crystal & symmetry & functional & refractive index at 589 nm \\
\hline
monoclinic Ba3Al2P4 & C2/c & ML-r2SCAN+rVV10 shifted to the HSE06 gap & 3.3 \\